Predictions of a model fitted to DFT for materials that may not exist (not calculations):

compound, space group, system, method, remark, result
La6RuGa2, "P-62m, hexagonal", -, ML-r²SCAN, -, elastic shear modulus 14 GPa
GeO2, P42/mnm, interstitial H, ML-r2SCAN with HSE06 band edges, further charges may be stable, E(0/+) - E_VBM 3.7 eV
Ca2Ti15Al7Mo9, "R-3m, rhombohedral", (10-14) slab, ML-r²SCAN, -, γ_surf 2.0 J/m2
La2AlAg, "P2_1/m, monoclinic", "vacancy-mediated La self-diffusion, path: the easiest", ML-r2SCAN on a learned potential's paths, -, E_mig 0.6 eV
SbPd2F9, "Pbca, orthorhombic", -, ML-r²SCAN, -, formation energy per atom -1.9 eV atom⁻¹
a-Fe69Mo4P27, -, -, ML-r²SCAN, a learned potential made the glass, energy of formation -0.2 eV atom⁻¹
"ScY/Al2O3 interface, with 2 interfacial O atoms per nm²", -, -, ML-r²SCAN, a learned potential made the glass; this method failed a lab check, eWF 3.4 eV
YSbO4, "C2/c, monoclinic", -, ML-r²SCAN, -, average electron effective mass 0.4 m_0
Nb2AlGa4Au, "Amm2, orthorhombic", -, ML-PBEsol, -, bulk modulus B_0 144 GPa
melt-quenched amorphous Ge19Si15S66, -, -, ML-r2SCAN+D3, a learned potential made the glass, ΔE_f -0.4 eV atom⁻¹
BeSiO3, R-3, -, ML-r²SCAN, -, clamped-ion dielectric permittivity ε(∞) 3.1
C14H19NO3S, P-1, -, ML-r2SCAN+rVV10, -, elastic shear modulus 5 GPa
CdSc2Pd4, "Fd-3m, cubic", (111) slab, ML-r2SCAN+rVV10, -, γ_surf 1.6 J/m2
cubic SiGe(110) with a fcc Pd(100) overlayer, -, -, ML-r2SCAN+rVV10, this method failed a lab check, ideal work of separation 4.2 J/m2
amorphous Sc72Ge28 oxide, -, -, ML-r²SCAN, a learned potential made the glass, predicted bandgap with tail states 4.0 eV
Sr2Cr4As2O13, Immm, -, "ML-r2SCAN+U, with HSE06's ε∞", -, static ε_r 12